Learned estimates of DFT results.

We ran ML-r2SCAN with HSE06 band edges on Lu vacancy in Lu2Hf2O7 (P21) (in the growth that favours it most) (remark: further charges may be stable) and found that its formation energy with Fermi level in mid gap is 0.51 eV. When AgLaSe2 (Cm) is calculated with ML-HSE06 hybrid DFT, the predicted band gap is 1.83 eV.